Estimates for ideal, clean interfaces

Formula, Functional, Remark, Ideal work of separation [J m-2]
MoSi2-type TaNi2(001) on cubic lutetium titanate (100), estimated r2SCAN+rVV10, this method failed a lab check: work of separation, 1.37
monoclinic barium bismuthate (001) on rhombohedral boron subarsenide (01-12), estimated r2SCAN+rVV10, -, 2.14
cubic yttrium monoselenide (100) on cubic tetrairon nitride (110), estimated r2SCAN+rVV10, -, 1.8
barium(110)/magnesium carbonate (10−14), estimated r2SCAN+rVV10, this method failed a lab check: a work of adhesion's change between two substrates, 0.69
bcc tantalum(110) on antifluorite diiridium phosphide (111), estimated r2SCAN+rVV10, -, 4.89
cubic Ir3Ge7(110) on fcc nickel(111), estimated r2SCAN+rVV10, -, 3.36
Fm-3m HoAs(100) on R-3m RbYS2(0001), estimated r2SCAN+rVV10, this method failed a lab check: work of separation, 0.19
fcc copper(110) on hexagonal AuSn(10-10), estimated r2SCAN+rVV10, -, 2.23
monoclinic strontium metaniobate (010) on cubic Cu3VS4(110), estimated r2SCAN+rVV10, -, 0.62
cubic PdCu3(111) on rhombohedral Pt2Te3(0001), estimated r2SCAN+rVV10, -, 1.5
MoSi2-type TaNi2(110) on indium monoselenide (0001) [P63/mmc], estimated r2SCAN+rVV10, this method failed a lab check: work of separation, 1.18
tetragonal yttrium disilicide (001) on tetragonal Ba2Nb5O9(001), estimated r2SCAN+rVV10, -, 1.25
bcc tungsten(100) on tetragonal barium tritelluride (001), estimated r2SCAN+rVV10, this method failed a lab check: work of separation, 2.61
hexagonal tungsten mononitride (10-10) on chalcopyrite magnesium germanium phosphide (101), estimated r2SCAN+rVV10, this method failed a lab check: work of separation, 1.01
hexagonal LiPd(10-11) on cubic silver oxide (110), estimated r2SCAN+rVV10, this method failed a lab check: work of separation, 2.51
CaFe2O4-type strontium indate (001) on cubic strontium telluride (100), estimated r2SCAN+rVV10, -, 0.85
δ-NbN(100) on fcc aluminum(100), estimated r2SCAN+rVV10, -, 1.64
L12 VIr3(110) on orthorhombic V6Si5(011), estimated r2SCAN+rVV10, -, 4.83
I41md NbAs(001) on I-4 Zr3Te(100), estimated r2SCAN+rVV10, -, 3.01
P63/mmc Tm(10-11) on I4/mmm In(110), estimated r2SCAN+rVV10, -, 2.39
P212121 As2O5(100) on Fm-3m SnF3(100), estimated r2SCAN+rVV10, -, 0.93
fcc palladium(110) on tetragonal FeNi(101), estimated r2SCAN+rVV10, -, 3.85
cubic titanium carbide (100) on hexagonal LaCu2(0001), estimated r2SCAN+rVV10, -, 2.42
hexagonal tantalum disulfide (0001) on hexagonal lithium phosphide (10-10), estimated r2SCAN+rVV10, this method failed a lab check: work of separation, 0.76